Values estimated by a neural network for possibly hypothetical materials

We ran ML-r2SCAN meta-GGA on Ca2InSc (P4/mmm) and found that its modulus of elasticity in shear is 23.3 GPa. We ran ML-r2SCAN+U on NaLaP2O7 (Pnma) and found that its modulus of elasticity in shear is 33.4 GPa.